{"compound": "Li(110)/NaF(001)", "method": "ML-r2SCAN+rVV10", "remark": "this method failed a lab check", "work of separation [J/m²]": 0.31}
{"compound": "Y(0001)/Ti2N(101)", "method": "ML-r2SCAN+rVV10", "remark": "this method failed a lab check", "work of separation [J/m²]": 2.84}
{"compound": "Cu3Au(111)/Si-ended La2SiO5(010)", "method": "ML-r2SCAN+rVV10", "remark": "this method failed a lab check", "work of separation [J/m²]": 0.80}
{"compound": "Pt3Sn(111)/Mo-ended SrMoO3(001)", "method": "ML-r2SCAN+rVV10", "remark": "this method failed a lab check", "work of separation [J/m²]": 1.98}
{"compound": "K(110) on V2C(111) (ζ-Fe2N structure)", "method": "ML-r2SCAN+rVV10", "remark": "this method failed a lab check", "work of separation [J/m²]": 1.02}
{"compound": "Sc(0001) on Mo-ended Mo3Si(001) (A15 structure)", "method": "ML-r2SCAN+rVV10", "remark": "this method failed a lab check", "work of separation [J/m²]": 3.78}
{"compound": "Pt(001)/MgO(001)", "method": "ML-r2SCAN+rVV10", "remark": "this method failed a lab check", "work of separation [J/m²]": 1.09}
{"compound": "Cd(0001) on CaWO4(001) (scheelite structure)", "method": "ML-r2SCAN+rVV10", "remark": "this method failed a lab check", "work of separation [J/m²]": 0.35}
{"compound": "Pd(001)/rock salt-structured TaN(110)", "method": "ML-r2SCAN+rVV10", "remark": "this method failed a lab check", "work of separation [J/m²]": 4.35}
{"compound": "Rh(111)/PtCoO2(01−12)", "method": "ML-r2SCAN+rVV10", "remark": "this method failed a lab check", "work of separation [J/m²]": 2.64}
{"compound": "Pb(001)/N-ended tungsten carbide-structured TaN(10−12)", "method": "ML-r2SCAN+rVV10", "remark": "this method failed a lab check", "work of separation [J/m²]": 0.86}
{"compound": "Zn(0001)/Sc2O3(110)", "method": "ML-r2SCAN+rVV10", "remark": "this method failed a lab check", "work of separation [J/m²]": 0.82}
{"compound": "Tl(0001)/KCl(110)", "method": "ML-r2SCAN+rVV10", "remark": "this method failed a lab check", "work of separation [J/m²]": 0.26}
{"compound": "Pd(111)/Ti2N(111)", "method": "ML-r2SCAN+rVV10", "remark": "this method failed a lab check", "work of separation [J/m²]": 3.96}
{"compound": "Ag(001)/TiC(110)", "method": "ML-r2SCAN+rVV10", "remark": "this method failed a lab check", "work of separation [J/m²]": 2.37}
{"compound": "Pb(111)/B2O3(01−11)", "method": "ML-r2SCAN+rVV10", "remark": "this method failed a lab check", "work of separation [J/m²]": 0.22}